Surrogate-model predictions

A complex of a Fe interstitial and a Cl interstitial in 4H-SiC was studied in ML-HSE06, where its pairing energy (isolated defects minus complex) for Fermi energy at the conduction band edge equals 0.65 eV.
A vacancy of O next to interstitial Na in monoclinic HfO2 in P21/c was studied in ML-predicted HSE06, where its pairing energy (isolated defects minus complex) for v_{O}^•• + Na_{i}^• → (v_{O}-Na_{i})^••• equals -0.13 eV.